Neural-network predictions (not calculations):

Calculations on a Ho-on-Hg substitution in HgMgSi₂P₄ in I4̄ with ML-HSE06 (remark: further charges may be stable; 4f levels left out) yield a (0/1-) level relative to the valence band maximum of 2.18 eV.